Output of a DFT surrogate for known or invented materials (not calculations):

We ran ML-r2SCAN+U on a (100)-oriented surface of triclinic FeO(OH) [P-1] and found that its surface energy per unit area is 0.50 J/m^2.

We ran ML-r2SCAN+rVV10 on a (311)-oriented surface of cubic Ni4As5Se4 [F-43m] and found that its surface energy per unit area is 0.70 J/m^2.

When a (10-17)-oriented surface of rhombohedral VTi2Cu4 [R-3m] is calculated with ML-DFT-r2SCAN, the surface energy per unit area is 2.00 J/m^2.

We ran ML-r2SCAN+rVV10 on a (010)-oriented surface of monoclinic AlI3Br6 [C2/c] and found that its surface energy per unit area is 0.12 J/m^2.

When the (401) surface of Ga3WRe5 [Cmcm] is calculated with ML-DFT-r2SCAN, the surface energy per unit area is 2.20 J/m^2.

We ran ML-DFT-r2SCAN on a (20-23)-oriented surface of hexagonal HfWNi6 [P63/mmc] and found that its surface energy per unit area is 2.62 J/m^2.

We ran ML-DFT-r2SCAN on the (001) surface of Ni8Zn [Immm] and found that its surface energy per unit area is 2.29 J/m^2.

We ran ML-r2SCAN+rVV10 on a (02-21)-oriented surface of rhombohedral Zn3Al2S6 [R3] and found that its surface energy per unit area is 0.76 J/m^2.